A fitted model's guesses for real and hypothetical materials

ML-r²SCAN predicts that Si2WIn (P4/mmm) has a plasma frequency of 5.29 eV.
ML-r²SCAN predicts that Co13Cu6Si2Pt (C2/m) has a plasma frequency of 4.44 eV.
ML-r²SCAN gives HfZr24TiN14 (R-3) a plasma frequency of 2.35 eV.
ML-r²SCAN gives Y3Ni9In3Ga2 (P-62m) a plasma frequency of 3.19 eV.